## Ba2 Co1 N2 (space group I4/mmm, tetragonal)
ML-r²SCAN results
B<sub>0</sub>: 60 GPa

## Ta4Se9 (space group Cm)
ML-r2SCAN+rVV10 results
B<sub>0</sub>: 41.0 GPa

## Cu29 O16 (space group R-3m, rhombohedral)
ML-r²SCAN results
B<sub>0</sub>: 93 GPa

## In1 La5 Te8 (space group I-4, tetragonal)
ML-r2SCAN+rVV10 results
B<sub>0</sub>: 49.2 GPa

## Be4 Fe2 Ni7 Ru1 (space group P2, monoclinic)
ML-r²SCAN results
B<sub>0</sub>: 202 GPa

## Co3AlPd2 (space group P4mm)
ML-r²SCAN results
B<sub>0</sub>: 180 GPa

## SrCu7W8O32 (space group C2)
ML-r2SCAN+U results
B<sub>0</sub>: 137 GPa

## Au1 Mg3 Pt5 Zn1 (space group Fmmm, orthorhombic)
ML-GGA-PBEsol results
B<sub>0</sub>: 168 GPa

## Bi4 O12 Sb1 Sc1 Sr2 (space group C222<sub>1</sub>, orthorhombic)
ML-r²SCAN results
B<sub>0</sub>: 91 GPa

## Al9 B4 Fe1 La11 Zn3 (space group I4mm, tetragonal)
ML-r²SCAN results
B<sub>0</sub>: 59 GPa

## Ca1 Ge2 Li2 Te4 (space group R-3m, rhombohedral)
ML-r²SCAN results
B<sub>0</sub>: 37.8 GPa

## B1 Be2 O4 Rb1 (space group I-42m, tetragonal)
ML-r2SCAN+rVV10 results
B<sub>0</sub>: 161 GPa

## Mo3 N10 Ti3 V2 (space group P6<sub>3</sub>/mmc, hexagonal)
ML-r²SCAN results
B<sub>0</sub>: 300 GPa

## Rh2 Sb4 Sc3 (space group C2/m, monoclinic)
ML-r2SCAN+rVV10 results
B<sub>0</sub>: 90 GPa

## CaLa2Sb2 (space group P4/mbm)
ML-GGA-PBEsol results
B<sub>0</sub>: 54 GPa

## MnCrFe5Ru (space group P1)
ML-r²SCAN results
B<sub>0</sub>: 151 GPa